Surrogate-model predictions

Within surrogate r²SCAN+rVV10, cubic RuAl(110) on top of α-Co$_{2}$Si(001) is found to have a work of separation per unit area of 3.9 J/m².
Within surrogate r²SCAN+rVV10, cubic KZnF$_{3}$(100) on top of tetragonal AgAlS$_{2}$(101) is found to have a work of separation per unit area of 1.2 J/m².